Predictions of a model fitted to DFT for real and hypothetical materials (not calculations):

We ran ML-r2SCAN+rVV10 with HSE06 band edges on R-3m CuAlO2(01-12) on Pmc21 AlGdP2(110) [wurtzite (10-10)] (remark: 4f levels left out) and found that its valence band offset ΔEv (positive if lower in AlGdP2) is -1.2 eV.
When the (111) surface of C12H8Cl2Br4Ni (space group P21/c, no. 14) (from the bulk band edges) is calculated with ML-r2SCAN+rVV10, the ionization potential (IP) is 6.0 eV.